ML-r²SCAN gives crystalline Nb3TaC4/amorphous HfO2 (remark: a learned potential made the glass) an ideal work of separation with unrelaxed surfaces of 1.7 J/m².